crystal  space group  system  functional  remark  result
Rb8BiSb7Pb8  P63mc  T/K = 300  ML-DFT-r2SCAN  -  lattice thermal conductivity without isotope scattering 0.33 W m⁻¹ K⁻¹
Ga3O (gallium oxide)  Pm-3m  Ga diffusion via vacancies, ion charge: 1, path: the easiest  ML-HSE06 on a learned potential's paths  -  migration barrier Em 0.29 eV
C2/c SrGeO3(11-1) on P-4m2 AlInP2(112) [zincblende (110)], fit 2  -  -  ML-r2SCAN+rVV10 with HSE06 band edges  -  valence band offset of SrGeO3 with respect to AlInP2 -3.14 eV
Al3FeAsPtRh2  I4/mmm  -  ML-DFT-r2SCAN  -  predicted band-gap energy 0.00 eV
Ca3Cu11Ni2Sb7 (calcium copper nickel antimonide)  P-3m1  -  ML-DFT-r2SCAN  -  ωp 3.13 eV
strontium metavanadate  P21/c  (001) face, from the bulk band edges  ML-DFT-HSE06  -  ionisation energy 8.03 eV
germania  I41/acd  O-on-Ge antisite defect (O(Ge))  ML-DFT-HSE06  further charges may be stable  donor level (0/+1) above Ev 1.63 eV
Mg2RuO4 (magnesium ruthenium oxide)  Fd-3m  Ru diffusion via vacancies, ion charge: 3, path: the easiest  ML-HSE06 on a learned potential's paths  -  migration barrier Em 1.92 eV
LaOCl(001) (matlockite structure) with a TiN(001) overlayer  -  -  ML-r2SCAN+rVV10 with HSE06 band edges  -  n-SBH 0.58 eV
Er3Mn12Al24Rh  Pmm2  -  ML-DFT-r2SCAN  4f levels left out  predicted band-gap energy 0.00 eV
LuSbO4  I41/amd  -  an ML model of a calculation of effective masses (r2SCAN on HSE06's structure, without spin-orbit coupling)  -  mean hole effective mass mh* 3.8 m_e
Sc4Zn3Sn  R-3m  (0001) surface  ML-DFT-r2SCAN  -  work function Φ 3.83 eV